Estimates, from a fitted model

For each compound: ML-estimated band-gap energy [eV]; ML-estimated enthalpy of formation from the elements [eV/atom]; ML-estimated linear expansion coefficient [10⁻⁶/K]; ML-estimated Debye temperature [kelvin]
YTm₂Cr₄AgS₁₁ | 1.16 -1.39 9.8 311
PtSi₃S₈ | 1.82 -0.66 13.9 237
Rb₅P₅Se₁₂ | 2.15 -0.70 32.2 136
PbGe₀.₃C₀.₇O₃ | 3.84 -1.50 19.2 265
NiAl₂S₄ | 1.55 -1.13 11.8 346
ZnCdGaSe₃ | 2.15 -0.76 7.2 223
Cs₂CaGe₃S₈ | 3.18 -1.07 18.1 205
Li₇ZnMoN₅ | 2.62 -0.68 17.9 576